Surrogate-model predictions

When Y substituting for Ti with an extra Cl atom between lattice sites as its nearest neighbour in tetragonal SrTiO3 is calculated with ML-HSE06 (remark: shallow levels aren't counted), the ε(-1/-2) above the valence band maximum is 2.62 eV.
When the N_O substitutional defect directly beside Sc substituting for Hf in monoclinic HfO2 (space group P21/c) is calculated with surrogate HSE06 (remark: shallow levels aren't counted), the transition level above valence band (+5/+4) is 0.36 eV.
We ran ML-predicted HSE06 on a single Mg atom replacing Al adjacent to interstitial Cl in wurtzite AlN (remark: shallow levels aren't counted) and found that its transition level above valence band (0/-1) is 3.74 eV.
We ran surrogate HSE06 on the Al_Zr-C_i complex in monoclinic ZrO2 (remark: shallow levels aren't counted) and found that its 0/-1 charge-state transition energy above the VBM is 3.58 eV.
We ran ML-HSE06 on substitutional Al on the Y sublattice next to P at an Y site in C-type Y2O3 (remark: shallow levels aren't counted) and found that its +3/+2 thermodynamic level (from VBM) is 0.59 eV.
We ran ML-estimated HSE06 on a complex of boron replacing an aluminum atom and a Re_Al substitution in theta-Al2O3 (remark: shallow levels aren't counted) and found that its transition level above valence band (+1/0) is 3.95 eV.
When a single Se atom replacing N and Fe at an interstitial site on neighbouring sites in beta-Si3N4 (space group P63/m) is calculated with estimated HSE06 (remark: shallow levels aren't counted), the transition level above valence band (+2/+1) is 2.2 eV.
When a nearest-neighbor pair of Zr on the Ce site and Al on the Ce site in fluorite CeO2 is calculated with ML-estimated HSE06 (remark: shallow levels aren't counted), the transition level above valence band (+2/+1) is 0.75 eV.
When the Nb_Si-O_N complex in sinoite (Si2N2O) is calculated with estimated HSE06 (remark: shallow levels aren't counted), the 0/-2 ionization level above the VBM is 5.35 eV.
When a single As atom replacing La with the Hf-on-La substitution as its nearest neighbour in hexagonal La2O3 (space group P-3m1) is calculated with ML-HSE06 (remark: shallow levels aren't counted), the transition level for -3/-5 relative to the VBM is 5.07 eV.
We ran estimated HSE06 on the K_Si-Zr_Si complex in α-quartz SiO2 (space group P3221) (remark: shallow levels aren't counted) and found that its (0/-1) level measured from the valence band maximum is 1.83 eV.
When the Sb_Si-Zn_Si pair in diamond cubic Si is calculated with estimated HSE06 (remark: shallow levels aren't counted), the thermodynamic 0/-1 level above the valence band is 0.29 eV.
When a complex of a Cr_i interstitial and a Mn_i interstitial in rutile SnO2 is calculated with ML-predicted HSE06 (remark: shallow levels aren't counted), the +4/+3 charge-state transition energy above the VBM is 1.18 eV.
When a nearest-neighbor pair of an extra, interstitial Cu atom and Te substituting for As in zinc-blende GaAs is calculated with estimated HSE06 (remark: shallow levels aren't counted), the location of ε(+2/0) above the valence band edge is 0.95 eV.
When an extra C atom between lattice sites as a nearest neighbour of Zn on the Ga sublattice in zinc-blende GaP is calculated with surrogate HSE06 (remark: shallow levels aren't counted), the location of ε(+1/0) above the valence band edge is 0.54 eV.
We ran estimated HSE06 on O at an interstitial site and As substituting for O on neighbouring sites in monoclinic Ga2O3 (remark: shallow levels aren't counted) and found that its energy of the +4/+3 transition above the valence band top is 1.03 eV.